Machine-learning estimates, not calculations

Crystal  Space group  Case  Theory  Result
HfSiO4  I41/amd  Br on O's site next to Si on Hf's site  ML-HSE06 hybrid DFT  binding energy E_b for Br_O[+] + Si_Hf[2-] → (Br_O–Si_Hf)[-] (positive if bound) 2.25 eV
wurtzite AlN  P63mc  I on N's site next to Zr on Al's site  estimated HSE06 hybrid DFT  binding energy E_b for neutral pair from neutral constituents (positive if bound) 1.22 eV
α-quartz SiO2  P3221  B on Si's site next to interstitial Cu  ML-predicted HSE06 hybrid DFT  binding energy E_b for B_Si[-] + Cu_i[-] → (B_Si–Cu_i)[2-] (positive if bound) -0.35 eV
4H-silicon carbide  P6_3mc, hexagonal  Be-Bi pair (Be_Si–Bi_C)  surrogate HSE06 hybrid DFT  binding energy E_b for Fermi level in the middle of the gap (positive if bound) 2.62 eV